# Output of a DFT surrogate for materials that may not exist (not first-principles results)

ML-r²SCAN+rVV10 predicts that F-43m VFeSb(100) on Fdd2 Ba3P4(110) (remark: this method failed a lab check) has a separation work of 1.68 J m-2. ML-r2SCAN meta-GGA gives BaGaIn (space group P-62m) an estimated electronic band gap of 0.00 eV. ML-r2SCAN meta-GGA gives a (100) slab of TiCu3V4O12 (space group Im-3) a work function Φ of 4.84 eV. ML-r2SCAN meta-GGA gives RuOF2 (space group C2/c) an average electron effective mass of 1.80 m₀. ML-r²SCAN+rVV10 predicts that a-Si0.38Ti0.36B0.26O1.014N0.571 (remark: a learned potential made the glass) has an E-modulus of 110 GPa. ML-DFT-LDA gives MnTi3N4 (space group P4/mmm) an estimated electronic band gap of 0.00 eV. an ML model of the study of a defect (r²SCAN, against HSE06's band edges) predicts that interstitial F in GaAl3O6 (space group R3) (remark: further charges may be stable) has an energy of formation of the defect with the Fermi energy at the gap centre, in the growth limit that favours it of 4.86 eV. ML-r2SCAN meta-GGA predicts that a neutral strontium monovacancy in SrAg11Zn (space group C2/m) (Sr-rich limit) has a defect formation enthalpy ΔHf of 3.16 eV. ML-r²SCAN with hybrid band edges gives the 4H-SiC/BTmO3 interface (remark: a learned potential made the glass; this method failed a lab check; 4f levels left out) a conduction band offset (BTmO3 relative to 4H-SiC) of 1.42 eV. ML-r2SCAN meta-GGA gives a-Si65C12N23 (at.%, 2.272 g/cm3) (remark: a learned potential made the glass) a zero-frequency dielectric constant of 13.6. ML-r²SCAN+U predicts that ordered W0.5Mo0.5O3 (space group R-3) has a high-frequency dielectric constant of 7.30. ML-HSE06 hybrid DFT gives aluminum on the magnesium site in ordered Mg0.5Cd0.5GeAs2 (space group I-4) (remark: further charges may be stable) a transition level ε(0/-) measured from the VBM of 1.36 eV. ML-r2SCAN meta-GGA gives a neutral oxygen monovacancy in B6O3N4 (space group P6_3/m) (O-rich limit) a defect formation enthalpy ΔHf of 6.63 eV. ML-r²SCAN+rVV10 gives a dilute Si solute in P (space group R-3m) a heat of solution with respect to the pure elemental solute of 0.51 eV. ML-r²SCAN+rVV10 gives Cmc21 HfGeTe4(010) on I-42m Cu2WS4(001) (remark: this method failed a lab check) a separation work of 0.21 J m-2. ML-HSE06 hybrid DFT gives antisite cadmium on the silver sublattice in AgCd2GaS4 (space group I-42m) (remark: further charges may be stable) a transition level ε(+/0) measured from the VBM of 2.09 eV. ML-r²SCAN+rVV10 with HSE06 band edges gives P21/c Ba3P14(011) on I-42d CuGaSe2(103) a valence band step from CuGaSe2 to Ba3P14 of -0.82 eV. ML-r²SCAN+rVV10 gives orthorhombic NiB(010) on a cubic BAs(110) substrate (remark: this method failed a lab check) a separation work of 1.62 J m-2. ML-r2SCAN meta-GGA predicts that La3MgC (space group C2/m) has a formation energy of -0.14 eV per atom. ML-r²SCAN with HSE06's shift gives a-(ZrO2)0.659(Bi2O3)0.156(TiO2)0.185 (remark: a learned potential made the glass; this method failed a lab check) an estimated optical band gap Eg from the Tauc plot of 3.90 eV. ML-r2SCAN meta-GGA gives a-(Ga2O3)0.38(Bi2O3)0.33(Sc2O3)0.29 (remark: a learned potential made the glass) a zero-frequency dielectric constant of 19.2. ML-r²SCAN+U predicts that AcNBr (space group P4/nmm) (remark: without LO-TO splitting) has a highest phonon wavenumber at q = 0 (without LO–TO splitting) of 875 cm^-1. ML-HSE06 hybrid DFT predicts that a (10-2) slab of Ho2Te5O13 (space group P-1) (from the bulk band edges) (remark: 4f levels left out) has an ionisation energy of 6.57 eV. ML-r²SCAN+rVV10 predicts that Ti5Al2N3 (space group R-3m) has a formation energy of -1.49 eV per atom. ML-r2SCAN meta-GGA predicts that the (001) surface of KInAs2O7 (space group P21/c) (from the bulk band edges) has an ionisation energy of 7.87 eV. ML-r²SCAN+rVV10 predicts that SrY3Al10Ru10 (space group Pmmm) has a bulk modulus of 126 GPa. ML-HSE06 with spin–orbit coupling predicts that the junction between In0.375Al0.625As0.625P0.375 and In0.4375Al0.5625As0.75Sb0.25 on a (001) In0.55Ga0.45As substrate (remark: this method failed a lab check) has a conduction band step from In0.375Al0.625As0.625P0.375 to In0.4375Al0.5625As0.75Sb0.25 of -0.10 eV. ML-r²SCAN+rVV10 predicts that a-(Al2O3)0.324(SiO2)0.529(B2O3)0.147 (remark: a learned potential made the glass) has a mass density of 2.45 g/cm3. ML-r²SCAN+U gives the (100) surface of Ac2WO6 (space group P42/mnm) (from the bulk band edges) an ionisation energy of 6.43 eV. ML-r2SCAN meta-GGA gives GaBN2 (space group I-42d) (at 300 K) a lattice thermal conductivity without isotope scattering of 72 W/mK. ML-r2SCAN meta-GGA gives a dilute Si solute in Zr (space group P6/mmm) a heat of solution with respect to the pure elemental solute of -0.95 eV. ML-r²SCAN+rVV10 gives monolayer HfSe2 on NbSe2 a work of separation without relaxation of 0.26 J m-2.